## MoP2O6(SO4)2 [R-3]
ML-r²SCAN+rVV10 results
shear modulus: 25.9 GPa

## LaLuAl4 [F-43m], (100) surface
ML-RPBE results
adsorption energy of H by RPBE: -0.43 eV

## Ta6Al3Zn4Ga2Cu3 [P31m]
ML-PBEsol results
shear modulus: 86 GPa

## LaTiAs₂ [R3̄m], (011̄5) face
ML-r2SCAN results
surface energy: 0.78 J/m2

## film of ZnSe(110) on HfS₂(0001), lattice match 2
ML-r²SCAN+rVV10 results
remark: this method failed a lab check
work of separation: 0.22 J/m²

## BaZn₂(VO₄)₂ [P1]
ML-r2SCAN results
bulk modulus: 57 GPa

## AlSiYBON glass (17.4 at.% Al, 11.8 at.% Si, 7.5 at.% Y, 2.8 at.% B, 51.5 at.% O and 9.1 at.% N)
ML-r2SCAN results
remark: a learned potential made the glass
static dielectric constant: 9.1

## junction between AlₓGa₁₋ₓAs (x = 0.0625) and Ge, strained to GaAs (001)
ML-HSE06 + spin-orbit coupling results
remark: this method failed a lab check
hole barrier from the first layer into the second: -0.61 eV

## a-Al₀.₆Sm₀.₄O₁.₅ on SiGe
ML-r²SCAN with hybrid band edges results
remark: a learned potential made the glass; this method failed a lab check; 4f levels left out
electron barrier: 2.23 eV

## film of Dy(101̄0) on RuAl₂(001)
ML-r²SCAN+rVV10 results
remark: this method failed a lab check
work of separation: 3.01 J/m²

## amorphous Zr53Te26Bi21 oxide
ML-r²SCAN+rVV10 results
remark: a learned potential made the glass
density: 5.97 g/cm³

## RbIn(SO₄)₂ [C2/m]
ML-r2SCAN results
mean electron effective mass: 0.72 m_e

## film of ZrN(100) on CaMoO₄(001)
ML-r²SCAN+rVV10 results
remark: this method failed a lab check
work of separation: 1.47 J/m²

## NiZrO3 [R3c]
ML-r²SCAN+U results
remark: without LO-TO splitting
highest zone-center phonon frequency: 724 cm-1

## Se-As-Sb glass (42 at.% As and 13 at.% Sb, balance Se)
ML-r2SCAN results
remark: a learned potential made the glass
static dielectric constant: 15.7

## Zr₅TiSn₄ [P4/m]
ML-r2SCAN results
bulk modulus: 111 GPa

## junction between In₀.₆₂₅Ga₀.₃₇₅As₀.₈₇₅P₀.₁₂₅ and In₀.₁₈₇₅Ga₀.₈₁₂₅As₀.₈₁₂₅P₀.₁₈₇₅, strained to In₀.₃₇₅Al₀.₆₂₅As (001)
ML-HSE06 + spin-orbit coupling results
remark: this method failed a lab check
hole barrier from the first layer into the second: -0.01 eV

## Cs₂Rb₉Cd₂PdO₈ [C2]
ML-GW (G0W0@HSE06) results
predicted band gap: 2.53 eV

## Sr6AlSi2 [Immm]
ML-r2SCAN results
formation energy: -0.29 eV/atom

## Ni₃In₂Si₃O₁₂ [P2₁]
ML-r2SCAN results
formation energy: -2.18 eV/atom

## Ca₅Al₃₀Ni₂₃Ge₁₆ [R3m]
ML-r2SCAN results
predicted band gap: 0.00 eV

## Rb₃(SH)S [Ibam], (211) face
ML-r²SCAN+rVV10 results
surface energy: 0.27 J/m2

## Sr₃Al₂O₆ [I4/mmm]
ML-r²SCANh results
electronic permittivity: 3.31

## TaNb₄Cu₄B₁₄ [Cm], (001) face
ML-r2SCAN results
work function: 4.82 eV

## Se-Ge-Si glass (28 at.% Ge and 11 at.% Si, balance Se)
ML-r²SCAN+D3 results
remark: a learned potential made the glass
predicted gap without tail states: 1.80 eV

## LaCaAu3 [Cmcm]
ML-r2SCAN results
plasma frequency: 3.67 eV

## PrOBr [P4/nmm]
ML-r²SCAN+rVV10 results
mean lattice thermal conductivity with one isotope of each element at 300 K by the Boltzmann equation in r2SCAN: 6.8 W/(m K)

## Ga₂NbW₆Os [P4/mmm], neutral missing tungsten atom, W-rich growth conditions
ML-r2SCAN results
formation energy: 1.80 eV

## Ba₂Ag₂Te₃ [R3̄m], potassium-for-barium substitution
ML-HSE06 results
remark: further charges may be stable
transition level above valence band (0/-1): 0.05 eV

## Li₅Co₂MnO₈ [P1], (11̄1) face
ML-r²SCAN+rVV10 results
surface energy: 1.20 J/m2

## non-crystalline Ti-B-Al (28 at.% B and 26 at.% Al, balance Ti)
ML-r2SCAN results
remark: a learned potential made the glass; the modulus is about 15% above a fully relaxed glass's
Young's modulus: 164 GPa

## Y₂C/CdS(101̄0) Schottky contact
ML-r2SCAN results
interface energy: -3.02 J/m²